ML estimates (not simulated directly)

Q: What does ML-r2SCAN+rVV10 give for tetragonal lanthanum silver oxide La$_2$AgO$_2$ (I4/mmm, no. 139)?
A: The bulk elastic modulus is 61 GPa.